Output of a DFT surrogate for real and hypothetical materials (not simulated directly):

Calculations on single-layer ZrNCl/NiSi2(111) with ML-r2SCAN+rVV10 yield an energy per unit area to separate the interface into unrelaxed slabs of 0.27 J/m².

Calculations on orthorhombic Zr2AlB2(110) surface (Cmmm, no. 65) with ML-r2SCAN yield a work function of 3.70 eV.

With ML-r2SCAN with HSE06's shift, we obtain for magnesium hafnium aluminum oxide glass (Hf/(Mg+Hf+Al) = 0.31, Al/(Mg+Hf+Al) = 0.27) (remark: a learned potential made the glass; this method failed a lab check) an estimated Tauc gap energy ET of 5.60 eV.

Calculations on SiSrAlON glass (22.9 at.% Si, 9.6 at.% Sr, 7.6 at.% Al, 46.1 at.% O and 13.8 at.% N) with ML-r2SCAN+rVV10 (remark: a learned potential made the glass) yield an elastic modulus of 93 GPa.

With ML-r2SCAN, we obtain for cubic Sc2Fe3Co(110) surface (P4332, no. 212) a work function of 3.64 eV.

Calculations on trigonal Sc2ZrB2 (P-3m1, no. 164) with ML-r2SCAN yield a r2SCAN plasma frequency of 2.84 eV.

With an ML model of a dielectric-dependent hybrid + SOC, we obtain for La0.5Y0.5Al0.25Sc0.75O3/Ca0.5Pb0.5Sn0.75Ge0.25O3 on SrTiO3(001) (remark: this method failed a lab check) a conduction-band edge of Ca0.5Pb0.5Sn0.75Ge0.25O3 above that of La0.5Y0.5Al0.25Sc0.75O3 of -2.68 eV.

Calculations on monoclinic VSe4Br(12-1) surface (C2/c, no. 15) (from the bulk band edges) with ML-HSE06 yield an ionization energy of 5.87 eV.

With ML-r2SCAN, we obtain for TcY on amorphous Al2O3 (remark: a learned potential made the glass; this method failed a lab check) an eWF of 3.37 eV.

With ML-r2SCAN with HSE06's shift, we obtain for SiBON glass (31.1 at.% Si, 8.3 at.% B, 32.7 at.% O and 27.9 at.% N) (remark: a learned potential made the glass; this method failed a lab check) an estimated Tauc gap energy ET of 5.13 eV.

Calculations on the Er0.6La0.4O1.5/GaN interface with ML-r2SCAN with hybrid band edges (remark: a learned potential made the glass; this method failed a lab check; 4f levels left out) yield a conduction-band edge of Er0.6La0.4O1.5 above that of GaN of 1.55 eV.

With ML-r2SCAN, we obtain for a v_Zn^0 center in monoclinic ZnAu2F8 (P21/c, no. 14) (Zn-rich) a defect formation energy of 8.23 eV.